Surrogate-model predictions

interface between Ce(001) and K2NiF4-type Sr₂TiO₄(001)
functional: estimated r²SCAN+rVV10
remark: this method failed a lab check: a work of adhesion's change between two substrates
interfacial work of separation: 1.5 J/m²

Hf₅Si₃(10-10) (P6₃/mcm)/HoNiSb(110) (F-43m)
functional: estimated r²SCAN+rVV10
remark: this method failed a lab check: work of separation
interfacial work of separation: 2.8 J/m²

MgS(100) (Fm-3m)/Ba₂BiSbO₆(01-12) (R-3)
functional: estimated r²SCAN+rVV10
interfacial work of separation: 0.7 J/m²

TlInSe₂(100) (I4/mcm)/CuInSe₂(101) (I-42d)
functional: estimated r²SCAN+rVV10
interfacial work of separation: 0.4 J/m²

P42/mnm RuO2(100) on Cmcm Nb2B3(111)
functional: estimated r²SCAN+rVV10
interfacial work of separation: 3.4 J/m²

HoN(100) (Fm-3m)/BaS₃(001) (P-42₁m)
functional: estimated r²SCAN+rVV10
interfacial work of separation: 0.8 J/m²

PdTe(10-10) (P6₃/mmc)/K₃P(10-10) (P6₃/mmc)
functional: estimated r²SCAN+rVV10
remark: this method failed a lab check: work of separation
interfacial work of separation: 0.8 J/m²

Li₂AgSb(100) (F-43m)/SnTe(100) (Fm-3m)
functional: estimated r²SCAN+rVV10
interfacial work of separation: 1 J/m²

Mo(110) (Im-3m)/CoGa(111) (Pm-3m)
functional: estimated r²SCAN+rVV10
interfacial work of separation: 4.8 J/m²

YbIn(110) (Pm-3m)/DyNiSb(100) (F-43m)
functional: estimated r²SCAN+rVV10
remark: this method failed a lab check: work of separation
interfacial work of separation: 1.9 J/m²

interface between Ir(111) and CrB-type YSi(111)
functional: estimated r²SCAN+rVV10
remark: this method has passed no lab check, and failed one on pairs that react
interfacial work of separation: 4 J/m²

MoB₂(10-14) (R-3m)/Os(0001) (P6₃/mmc)
functional: estimated r²SCAN+rVV10
interfacial work of separation: 4.4 J/m²

interface between Al(111) and α-MoB-type WB(112)
functional: estimated r²SCAN+rVV10
remark: this method has passed no lab check, and failed one on pairs that react
interfacial work of separation: 2.9 J/m²

TiW(111) (Fd-3m) [bcc (111)]/Fe₃Si(111) (Fm-3m)
functional: estimated r²SCAN+rVV10
interfacial work of separation: 4.7 J/m²

interface between Sb(0001) and wurtzite-type ZnO(11−20)
functional: estimated r²SCAN+rVV10
remark: this method failed a lab check: a work of adhesion's change between two substrates
interfacial work of separation: 0.5 J/m²

Ni₃Si(100) (Pm-3m)/K₂PdCl₄(001) (P4/mmm)
functional: estimated r²SCAN+rVV10
remark: this method failed a lab check: work of separation
interfacial work of separation: 0.3 J/m²